Machine-learning estimates, not calculations

[surrogate r2SCAN+rVV10] tetragonal CdZnTe2(112) [zincblende (110)] with a tetragonal InGaSb2(112) [zincblende (110)] overlayer: work of separation = 0.99 J/m²
[surrogate r2SCAN+rVV10] cubic HfIr3(100) with a hexagonal ZrB2(11-20) overlayer: work of separation = 5.63 J/m²
[surrogate r2SCAN+rVV10] cubic ScNiBi(100) with a hexagonal C(0001) overlayer (remark: this method failed a lab check: work of separation): work of separation = 0.55 J/m²
[surrogate r2SCAN+rVV10] cubic Ta(100) with a cubic Cs(110) overlayer: work of separation = 0.67 J/m²
[surrogate r2SCAN+rVV10] cubic SrF2(111) with a rhombohedral BaB2O4(11-20) overlayer: work of separation = 0.6 J/m²
[surrogate r2SCAN+rVV10] tetragonal AgYTe2(001) with a cubic Ta(100) overlayer (remark: this method failed a lab check: work of separation): work of separation = 1.85 J/m²
[surrogate r2SCAN+rVV10] Fddd Sc2S3(001) on Fd-3m La2Hf2O7(110): work of separation = 0.91 J/m²
[surrogate r2SCAN+rVV10] tetragonal BaO2(110) with a tetragonal Bi2O2Se(112) overlayer: work of separation = 0.59 J/m²
[surrogate r2SCAN+rVV10] cubic LiF(100) with a tetragonal Ni2B(101) overlayer (remark: this method failed a lab check: work of separation): work of separation = 0.49 J/m²
[surrogate r2SCAN+rVV10] Fm-3m Au(111) on Cmc21 Al4CO4(110) (remark: this method failed a lab check: work of separation): work of separation = 0.77 J/m²
[surrogate r2SCAN+rVV10] Zn(0001) bonded to Si-terminated W5Si3-structured W5Si3(110) (remark: this method has passed no lab check, and failed one on pairs that react): work of separation = 1.78 J/m²
[surrogate r2SCAN+rVV10] hexagonal WN(10-10) with an orthorhombic ZrGe(110) overlayer: work of separation = 1.73 J/m²
[surrogate r2SCAN+rVV10] hexagonal Sc5Si3(10-10) with a tetragonal Sn(100) overlayer: work of separation = 2.18 J/m²
[surrogate r2SCAN+rVV10] C2/m Ni3Sn4(20-1) on Immm V3B4(110): work of separation = 3.18 J/m²
[surrogate r2SCAN+rVV10] Ga(010) bonded to fluorite-structured PbF2(110) (remark: this method failed a lab check: a work of adhesion's change between two substrates): work of separation = 0.55 J/m²
[surrogate r2SCAN+rVV10] Pm-3m Ba3SnO(110) on Pm-3n Nb3Sn(110): work of separation = 1.85 J/m²
[surrogate r2SCAN+rVV10] cubic CaF2(111) with a cubic FeNi3(111) overlayer (remark: this method failed a lab check: work of separation): work of separation = 0.6 J/m²
[surrogate r2SCAN+rVV10] P21/c Pt5Se4(001) on P213 RhSi(111): work of separation = 1.99 J/m²
[surrogate r2SCAN+rVV10] hexagonal CrSb(0001) with an orthorhombic V6Si5(011) overlayer: work of separation = 2.75 J/m²
[surrogate r2SCAN+rVV10] Cmcm CrB(111) on P-4m2 AlInAs2(112) [zincblende (110)] (remark: this method failed a lab check: work of separation): work of separation = 1.67 J/m²
[surrogate r2SCAN+rVV10] cubic Pb(111) with a hexagonal Ti(0001) overlayer: work of separation = 2.46 J/m²
[surrogate r2SCAN+rVV10] Pb(001) bonded to antifluorite-structured Li2O(111) (remark: this method failed a lab check: a work of adhesion's change between two substrates): work of separation = 0.34 J/m²
[surrogate r2SCAN+rVV10] Fm-3m Pt(100) on P63/mmc LiNbO2(0001) (remark: this method failed a lab check: work of separation): work of separation = 1.51 J/m²
[surrogate r2SCAN+rVV10] tetragonal Pt2Si(100) with a cubic SrTl(110) overlayer: work of separation = 2.7 J/m²
[surrogate r2SCAN+rVV10] I41/amd CaCrO4(100) on R-3m CdCN2(11-20): work of separation = 0.52 J/m²
[surrogate r2SCAN+rVV10] cubic TbHg(110) with a hexagonal AlB2(0001) overlayer: work of separation = 3 J/m²
[surrogate r2SCAN+rVV10] orthorhombic InPO4(011) with a cubic ZrW2(100) overlayer (remark: this method failed a lab check: work of separation): work of separation = 2.86 J/m²
[surrogate r2SCAN+rVV10] P21/m HfSe3(001) on Pnma NaMgF3(010): work of separation = 0.27 J/m²
[surrogate r2SCAN+rVV10] cubic Ba3SnO(110) with an orthorhombic Nb2B3(010) overlayer: work of separation = 1.31 J/m²
[surrogate r2SCAN+rVV10] orthorhombic VB(010) with an orthorhombic YGe(010) overlayer: work of separation = 3.12 J/m²
[surrogate r2SCAN+rVV10] P63/mmc Ru(10-10) on Pm-3m FeCo(110): work of separation = 4.74 J/m²
[surrogate r2SCAN+rVV10] Sn(100) bonded to orthorhombic perovskite-structured LaScO3(010) (remark: this method failed a lab check: a work of adhesion's change between two substrates): work of separation = 1.12 J/m²